Estimates for ideal, clean interfaces

formula  functional  remark  result
NiSi₂ (110) [Fm-3m] on top of La₃TaO₇ (001) [Cmcm]  surrogate r2SCAN+rVV10  this method failed a lab check: work of separation  work per unit area to separate the interface into two free surfaces 1.27 J/m2
LuMg (100) [Pm-3m] on top of NbIr₃ (100) [Pm-3m]  surrogate r2SCAN+rVV10  -  work per unit area to separate the interface into two free surfaces 5.06 J/m2
Pm-3m TiIr3(100) on P63/mmc Ta2AlC(0001)  surrogate r2SCAN+rVV10  -  work per unit area to separate the interface into two free surfaces 6.98 J/m2
TiSi (210) [Pnma] on top of V₃B₄ (001) [Immm]  surrogate r2SCAN+rVV10  -  work per unit area to separate the interface into two free surfaces 3.9 J/m2
TaN (10-11) [P-6m2] on top of Hf₅Ge₃ (10-11) [P6₃/mcm]  surrogate r2SCAN+rVV10  -  work per unit area to separate the interface into two free surfaces 3.9 J/m2
BaSnO₃ (100) [Pm-3m] on top of CaPtO₃ (010) [Cmcm]  surrogate r2SCAN+rVV10  -  work per unit area to separate the interface into two free surfaces 1.59 J/m2
BaAg₅ (11-21) [P6/mmm] on top of YbHg (110) [Pm-3m]  surrogate r2SCAN+rVV10  -  work per unit area to separate the interface into two free surfaces 1.67 J/m2
Sn (110) [I4₁/amd] on top of InSe (0001) [P6₃/mmc]  surrogate r2SCAN+rVV10  this method failed a lab check: work of separation  work per unit area to separate the interface into two free surfaces 0.28 J/m2
Rh₂P (100) [Fm-3m] on top of ZrRh₃ (100) [Pm-3m]  surrogate r2SCAN+rVV10  -  work per unit area to separate the interface into two free surfaces 5.55 J/m2
MgGa₂O₄ (001) (spinel type)/Cu₃Au (111) interface  surrogate r2SCAN+rVV10  this method failed a lab check: a work of adhesion's change between two substrates  reversible work per unit area to separate the interface into two free surfaces 0.82 J/m2
Fm-3m Pd(100) on Pnma SrSnO3(001)  surrogate r2SCAN+rVV10  this method failed a lab check: work of separation  work per unit area to separate the interface into two free surfaces 1.76 J/m2
Zr₃AlN (021) [Cmcm] on top of LiPb (11-20) [R-3m]  surrogate r2SCAN+rVV10  -  work per unit area to separate the interface into two free surfaces 1.87 J/m2
F-43m LiAlSi(110) on R-3c LaAlO3(11-20)  surrogate r2SCAN+rVV10  -  work per unit area to separate the interface into two free surfaces 1.59 J/m2
P6422 TaSi2(0001) on Fd-3m Ge(111)  surrogate r2SCAN+rVV10  this method failed a lab check: work of separation  work per unit area to separate the interface into two free surfaces 2.23 J/m2
VC (001) (rock salt type)/Pt (111) interface  surrogate r2SCAN+rVV10  this method has passed no lab check, and failed one on pairs that react  reversible work per unit area to separate the interface into two free surfaces 3.09 J/m2
SiO₂ (100) [I-42d] on top of BaSnF₆ (10-10) [R-3]  surrogate r2SCAN+rVV10  -  work per unit area to separate the interface into two free surfaces 1.5 J/m2